None of the values below was calculated or measured; each is a machine-learned estimate of what the named method would yield. Some random noise has been added.

Based on ML-r²SCAN, the segregation energy (energy change on moving the dopant from inside the semiconductor to its most stable interface site) for one sodium atom in an interstitial position at the interface of SiGe(110) with an overlayer of HfN (remark: an idealized interface) is estimated at -1.2 eV.
Next is Al on Ga's site next to interstitial C in zinc-blende GaP (F-43m), where ML-HSE06 puts the association energy (neutral pair from neutral constituents, positive means attraction) at about 0.8 eV.
For one gallium atom in place of a host Si atom at the interface that Si(001) forms with BaGe (remark: an idealized interface), the ML-r²SCAN dopant segregation energy is -0.5 eV.
According to ML-HSE06, the sequential binding energy (energy with which the preformed neutral cluster holds one further neutral interstitial) for one tantalum atom in an interstitial position attached to a vacancy with three Si on neighbouring lattice sites in α-germanium equals 4.10 eV.
System: a complex of a substitutional H impurity and a Hf interstitial in Si; functional: ML-HSE06; pair binding energy (neutral pair from neutral constituents, > 0 is attractive): about 3.33 eV.
The entry for the Bi-Zr pair (Bi_Sn–Zr_i) in rutile SnO2 records the ML-HSE06 binding energy (neutral defects, positive if bound) as 1.7 eV.
Here the E_bind (neutral pair from neutral constituents, positive means attraction) for the (Mo_{i} + Br_{Ge}) complex in germanium is given by ML-HSE06 as 1.9 eV.
Our ML-r²SCAN estimate of the minimum segregation energy (interface minus semiconductor interior, at the most favourable site) for the Ga_Ge substitutional defect located at the Ge(001)/Ga$_{2}$O$_{3}$ boundary (remark: an idealized interface; a learned potential made the glass) is 0.1 eV.
The E$_{bind}$ for neutral defects (> 0 is attractive) that ML-HSE06 assigns to Co on Cd's site next to interstitial Al in zinc-blende CdTe (F-43m) is 1.9 eV.
Within the ML-HSE06 approximation, the binding energy of the complex for neutral defects (> 0 is attractive) for a pair made of a Bi substitutional on Sr and a Se substitutional on O (BiSr–SeO) in tetragonal O3SrTi takes the value 0.6 eV.
In ML-HSE06, the binding energy (> 0 is attractive) for neutral pair from neutral constituents associated with a pair made of interstitial Cu and interstitial Ag in zincblende SiGe (alloy with ordered site occupancy) is about 0.6 eV.
In this work, the work of separation for a film of Bi(0001) on rutile-type SiO$_{2}$(110) with silicon at 8.7 atoms per nm² at the interface (remark: this method failed a lab check: a work of adhesion's change between two substrates) at the ML-r²SCAN+rVV10 level is 0.66 J/m².
